BaZrC3O9 (#188) | ML-r²SCAN | largest shear component of the piezoelectric strain tensor: 3.9 pC/N
Nb3V3Pt2 (Pmm2) | ML-r²SCAN | reflectance at 450 nm: 62.6 %
Y12Cr5C15 (#189) | ML-r²SCAN | atomic volume: 15.1 Å^3/atom
FeB12P5 (#4) | ML-DD-r²SCANH with spin-orbit coupling | DD-r²SCANH direct–fundamental gap difference Eg,dir − Eg: 0.087 eV